Please note that all values here are machine-learned estimates of the indicated method's results, not actual calculations or measurements. Some random noise has been added.

Result for a single Bi atom replacing O as a nearest neighbour of the Pt interstitial in rhombohedral LaAlO3, ML-estimated HSE06 level, complex binding energy (sum of the two neutral formation energies minus that of the neutral pair): about 3.6 eV.
The table lists the ML-estimated HSE06 binding energy (cost of moving the two defects far apart, all species neutral) for Pt substituting for Zn immediately neighbouring substitutional C on the S site in ZnS as 4.2 eV.
The predicted pair binding energy (neutral charge states, negative if unbound) for a single Ru interstitial next to the Te_O substitutional defect in quartz-type GeO2, using ML-estimated HSE06, is 0.11 eV.
With ML-estimated HSE06, the binding energy (separated minus paired, all defects neutral) for the C_O substitutional defect in the first coordination shell of Fe at an interstitial site in wurtzite BeO is about 6.6 eV.
The ML-estimated HSE06 result for the binding energy (drop in energy from two distant neutral defects to one neutral pair) of one Zr atom in an interstitial position directly beside Zr on the Ce sublattice in CeO2 is 1.48 eV.
